Properties predicted by machine learning for materials that may not exist

According to ML-r2SCAN+U, Fe/Mn site exchange in MnFe₂O₄ in I4₁/a (charge: 0) has a site-exchange energy for two neighboring atoms of 0.61 eV.
At the ML-r2SCAN+rVV10 level, amorphous Si-Ge-S (35 at.% Ge and 8 at.% S, balance Si) (remark: a learned potential made the glass) shows a density of 3.85 g/cm³.
At the ML-r2SCAN level, the (0001) surface of PuMnGe in P63/mmc shows an E_vac − EF of 2.67 eV.
At the ML-r2SCAN with HSE06 band edges level, a ScPt/InAlP₂ (001) stack (remark: this method failed a lab check) shows an electron injection barrier of 0.89 eV.
At the ML-r2SCAN+rVV10 level, S and Bi on each other's sites in CsScBi4S8 in R-3m (charge: 0) shows a site-exchange energy for two neighboring atoms of 2.95 eV.
According to ML-r2SCAN, NiRuGaAl in Pmmm (remark: without LO-TO splitting) has an ω_max(Γ) of 331 cm-1.
At the ML-r2SCAN level, an amorphous SiO₂/HfO₂ gate stack with 50% Mg–50% Sc oxide dipole layer (remark: a learned potential made the glass; this method failed a lab check; the HfO2 is largely crystalline) shows a change in threshold voltage of -0.256 V.
According to ML-r2SCAN, BaGdSi4N7 in P63mc has an electron effective mass of 0.58 mₑ.
According to ML-r2SCAN+rVV10, BeCN₃H₆Br₃ in Cc has a hole effective mass mp* of 4.5 mₑ.
According to ML-HSE06 with spin–orbit coupling, the InP–InₓGa₁₋ₓAs (x = 0.4375) heterointerface (substrate: In₀.₀₆₂₅Al₀.₉₃₇₅P(001)) (remark: this method failed a lab check) has a conduction band offset (In₀.₄₃₇₅Ga₀.₅₆₂₅As relative to InP) of -0.08 eV.
According to ML-r2SCAN+rVV10 with HSE06 band edges, cubic Pd₃Sn (100)/cubic GeTe (100) (remark: this method failed a lab check) has an electron injection barrier of 0.40 eV.
At the ML-r2SCAN+rVV10 with HSE06 band edges level, ML PtTe₂ in contact with Cd (10-10) (remark: this method failed a lab check) shows an electron injection barrier of 0.66 eV.
According to ML-r2SCAN+rVV10 with HSE06 band edges, cubic PbS (100) on a tetragonal PbO (001) substrate has a valence band offset (PbS relative to PbO) of 0.73 eV.
According to ML-r2SCAN+rVV10, a film of cubic NiSi₂ (110) on cubic ScN (100) (remark: this method failed a lab check) has a W_sep of 1.25 J/m².
According to ML-r2SCAN, Ba₃NiIr₇Pd in C2 has a bulk modulus B0 of 134 GPa.
At the ML-r2SCAN level, the (103) surface of MgMn4Se5 in I-4 shows an ionization energy of 5.82 eV.
According to ML-r2SCAN+rVV10, a film of orthorhombic Rh₂O₃ (100) on hexagonal InGaO₃ (0001) (remark: this method failed a lab check) has a W_sep of 1.81 J/m².
At the ML-r2SCAN, quasi-harmonic to first order level, Ti3InN in Pm-3m shows an αV/3 at 300 K (r2SCAN) of 6.6 ×10⁻⁶ K⁻¹.
At the ML-r2SCAN+U level, the (11-20) surface of Li2GeMo3O8 in P63mc (from the bulk band edges) shows an ionization energy of 5.17 eV.
At the ML model of a dielectric-dependent hybrid with spin–orbit coupling level, the BaₓPb₁₋ₓHfO₃ (x = 0.5)–PbZrO₃ heterointerface (substrate: CaZrO₃(001)) (remark: this method failed a lab check) shows a valence band offset (Ba₀.₅Pb₀.₅HfO₃ relative to PbZrO₃) of -0.32 eV.
At the ML-r2SCAN+rVV10 level, Pnma LaScO3(001) on I-42d CuBSe2(110) (remark: this method failed a lab check) shows a W_sep of 1.34 J/m².
At the ML-HSE06 level, N on S's site in Mg2HgS3 in Cc (remark: further charges may be stable) shows a (+/0) CTL above the VBM of 0.72 eV.
At the ML-HSE06 level, a nitrogen dopant on an oxygen site (N(O)) in Ga₂SiO₅ in Pnnm (remark: further charges may be stable) shows a (0/-) CTL above the VBM of 2.28 eV.
According to ML-r2SCAN, LiAs₄Ir₃Pd₈ in Fm-3m has a bulk modulus B0 of 185 GPa.